The (130) surface plane of Eu-Pt-In compound EuPtIn4 [#63] was studied in ML-r2SCAN, where its work function φ equals 3.90 eV.
Within ML-r2SCAN, the (100) surface plane of Au-Mn-Ni compound Au6MnNi [#227] is found to have a work function φ of 4.88 eV.
Within ML-RPBE, the (110) surface plane of Mg-Ag-Sn compound Mg2Ag2Sn [#127] is found to have a work function φ of 3.95 eV.
Within ML-r2SCAN, the (111) surface of V2Sb5O16 [P2/c] is found to have a work function φ of 5.90 eV.
Within ML-r2SCAN, the (21-30) surface of Ti2CoMg3 [P63/mmc] is found to have a work function φ of 3.54 eV.
The (11-21) surface plane of Zr6CN2 [#162] was studied in ML-r2SCAN, where its work function φ equals 3.63 eV.
The (10-14) surface plane of Y-Ga-Pb compound Y2GaPb5 [#166] was studied in ML-r2SCAN, where its work function φ equals 3.83 eV.
Within ML-rev-vdW-DF2, the (110) surface plane of gallium nitride Ga2N3 [#129] is found to have a work function φ of 4.70 eV.
The (111) surface plane of lanthanum iron carbide LaFe2C2 [#70] was studied in ML-r2SCAN, where its work function φ equals 2.65 eV.
Within ML-r2SCAN, the (111) surface plane of zirconium silicide Zr3Si [#223] is found to have a work function φ of 3.41 eV.
Within ML-r2SCAN, the (010) surface plane of Y3Sb2Se [#71] is found to have a work function φ of 3.21 eV.
Within ML-r2SCAN, the (110) surface plane of Hf-Au compound Hf5Au4 [#87] is found to have a work function φ of 4.02 eV.
The (101) surface plane of K-Rh-Ga compound KRhGa6 [#129] was studied in ML-r2SCAN, where its work function φ equals 3.18 eV.
The (010) surface of TlY6S4 [Cmcm] was studied in ML-r2SCAN, where its work function φ equals 3.23 eV.
Within ML-r2SCAN, the (0001) surface plane of Mg-Zn-Pt compound Mg4Zn7Pt10 [#147] is found to have a work function φ of 4.72 eV.
The (110) surface of Mn3Pt [Fm-3m] was studied in ML-r2SCAN, where its work function φ equals 4.45 eV.